# Properties predicted by machine learning

Compound  Functional  Remark  Work of separation [J/m^2]
R-3c Ba3W2O9(11-23) on Cc Ga2Se3(010)  ML-r2SCAN+rVV10  this method failed a lab check  0.67
C2/m As$_2$Te$_3$(001)/Im-3m W(111)  ML-r2SCAN+rVV10  this method failed a lab check  3.24
Fm-3m CdO(100) on P-4m2 HgCdTe2(100) [zincblende (110)]  ML-r2SCAN+rVV10  this method failed a lab check  0.48
I4/mcm Zr$_2$Ni(110)/P2/c InNbO$_4$(11-1)  ML-r2SCAN+rVV10  this method failed a lab check  3.42